Estimated by a model fitted to DFT

ML-HSE06 gives the indium-iron pair (In$_{\mathrm{O}}$–Fe$_{\mathrm{Zn}}$) in ZnGaInO$_4$ in P2/m, no. 10 (ordered alloy) a binding energy of the complex for Fe$_{\mathrm{Zn}}^{0}$ + In$_{\mathrm{O}}^{+}$ ⇌ (Fe$_{\mathrm{Zn}}$–In$_{\mathrm{O}}$)$^{+}$ (energy released on pairing) of 1.25 eV. ML-estimated HSE06 predicts that the vacancy-yttrium pair (V$_{\mathrm{O}}$–Y$_{\mathrm{Si}}$) in alpha-quartz SiO$_2$ (remark: shallow levels aren't counted) has an E(+/-) - E$_{VBM}$ of 4.46 eV. ML-HSE06 predicts that the beryllium-chlorine pair (Be$_{\mathrm{i}}$–Cl$_{\mathrm{O}}$) in anatase TiO$_2$ in I4$_1$/amd, no. 141 has a binding energy of the complex for neutral defects (energy released on pairing) of -0.26 eV. ML-HSE06 predicts that As on In's site next to a vacancy of P in zinc-blende InP in F-43m (remark: shallow levels aren't counted) has an E$_{CBM}$ - E(+/0) of 0.24 eV. ML-predicted r2SCAN predicts that V$_{\mathrm{Sn}}$-mediated Mn$_{\mathrm{Sn}}$ diffusion in rutile SnO$_2$ (charge state -1) has a migration barrier of 3.17 eV. surrogate HSE06 gives V$_{\mathrm{Cd}}$-mediated Mo$_{\mathrm{Cd}}$ diffusion in zinc-blende CdTe (charge state -2) a migration barrier of 1.54 eV. ML-HSE06 predicts that Al on Hf's site next to Cd on Hf's site in HfZrO4 in Pc (an ordered alloy) (remark: shallow levels aren't counted) has an E$_{CBM}$ - E(0/-) of 4.67 eV. estimated HSE06 gives the yttrium-arsenic pair (Y$_{\mathrm{Ga}}$–As$_{\mathrm{N}}$) in wurtzite GaN in P6$_3$mc, no. 186 a binding energy of the complex for As$_{\mathrm{N}}^{+}$ + Y$_{\mathrm{Ga}}^{0}$ + h⁺ ⇌ (As$_{\mathrm{N}}$–Y$_{\mathrm{Ga}}$)$^{2+}$ (energy released on pairing) of -0.04 eV. ML-r2SCAN gives Te migration by the interstitial mechanism in Ge in Fd-3m (diamond-cubic, charge +2) a migration barrier of 1.47 eV. ML-HSE06 predicts that the sulfur-beryllium pair (S$_{\mathrm{O}}$–Be$_{\mathrm{La}}$) in rhombohedral AlLaO$_3$ in R$\bar{3}$c, no. 167 has a binding energy of the complex for neutral defects (energy released on pairing) of 1.88 eV. ML-estimated HSE06 gives the zinc-arsenic pair (Zn$_{\mathrm{Al}}$–As$_{\mathrm{N}}$) in wurtzite AlN a binding energy of the complex for As$_{\mathrm{N}}^{0}$ + Zn$_{\mathrm{Al}}^{-}$ ⇌ (As$_{\mathrm{N}}$–Zn$_{\mathrm{Al}}$)$^{-}$ (energy released on pairing) of 0.24 eV. estimated r2SCAN gives V$_{\mathrm{Se}}$-mediated As$_{\mathrm{Se}}$ diffusion in zinc-blende ZnSe (charge state +1) a migration barrier of 1.63 eV. surrogate HSE06 gives the tin-tin pair (Sn$_{\mathrm{Zn}}$–Sn$_{\mathrm{Zn}}$) in sphalerite (ZnS) a binding energy of the complex for Sn$_{\mathrm{Zn}}^{2-}$ + Sn$_{\mathrm{Zn}}^{0}$ ⇌ (Sn$_{\mathrm{Zn}}$–Sn$_{\mathrm{Zn}}$)$^{2-}$ (energy released on pairing) of 0.54 eV. ML-predicted r2SCAN gives V$_{\mathrm{Ta}}$-mediated Si$_{\mathrm{Ta}}$ diffusion in rock-salt TaC a migration barrier of 4.55 eV. ML-predicted HSE06 gives the hydrogen-aluminum pair (H$_{\mathrm{i}}$–Al$_{\mathrm{Sr}}$) in tetragonal TiSrO$_3$ in I4/mcm, no. 140 (remark: shallow levels aren't counted) an E(2+/+) - E$_{VBM}$ of 3.38 eV. ML-estimated HSE06 predicts that the sulfur-manganese pair (S$_{\mathrm{O}}$–Mn$_{\mathrm{Sc}}$) in cubic Sc$_2$O$_3$ (remark: shallow levels aren't counted) has an E$_{CBM}$ - E(-/2-) of 1.06 eV. estimated HSE06 gives the beryllium-aluminum pair (Be$_{\mathrm{i}}$–Al$_{\mathrm{Si}}$) in diamond cubic Si in Fd$\bar{3}$m, no. 227 (remark: shallow levels aren't counted) an E(+/-) - E$_{VBM}$ of 1.09 eV. ML-predicted HSE06 predicts that the zirconium-phosphorus pair (Zr$_{\mathrm{Si}}$–P$_{\mathrm{Ge}}$) in zinc-blende SiGe (ordered alloy) has a binding energy of the complex for P$_{\mathrm{Ge}}^{+}$ + Zr$_{\mathrm{Si}}^{0}$ + e⁻ ⇌ (P$_{\mathrm{Ge}}$–Zr$_{\mathrm{Si}}$)$^{0}$ (energy released on pairing) of 0.53 eV. surrogate HSE06 predicts that In on C's site next to O on C's site in C in Fd-3m has a binding energy of the complex for In$_{\mathrm{C}}^{-}$ + O$_{\mathrm{C}}^{+}$ ⇌ (In$_{\mathrm{C}}$–O$_{\mathrm{C}}$)$^{0}$ (energy released on pairing) of 4.97 eV. ML-HSE06 gives a defect pair of an interstitial vanadium atom and a beryllium substitutional on aluminum in theta-Al$_2$O$_3$ (remark: shallow levels aren't counted) an E(0/-) - E$_{VBM}$ of 5.93 eV. ML-predicted r2SCAN predicts that Mn migration by the vacancy mechanism in ZnTe in F-43m (zinc-blende, on Zn's site, paired with a vacancy of Zn, charge -2) has a migration barrier of 1.3 eV. estimated HSE06 gives the potassium-zinc pair (K$_{\mathrm{i}}$–Zn$_{\mathrm{Mo}}$) in 2H-MoS$_2$ in P6$_3$/mmc, no. 194 (remark: shallow levels aren't counted) an E(-/2-) - E$_{VBM}$ of 0.79 eV. ML-predicted HSE06 predicts that the hydrogen-zirconium pair (H$_{\mathrm{i}}$–Zr$_{\mathrm{Si}}$) in beta-Si$_3$N$_4$ in P6$_3$/m, no. 176 has a binding energy of the complex for neutral defects (energy released on pairing) of 0.63 eV. ML-predicted HSE06 gives the zinc-barium pair (Zn$_{\mathrm{Ga}}$–Ba$_{\mathrm{Ga}}$) in ZB GaAs a binding energy of the complex for Ba$_{\mathrm{Ga}}^{-}$ + Zn$_{\mathrm{Ga}}^{-}$ ⇌ (Ba$_{\mathrm{Ga}}$–Zn$_{\mathrm{Ga}}$)$^{2-}$ (energy released on pairing) of -0.19 eV.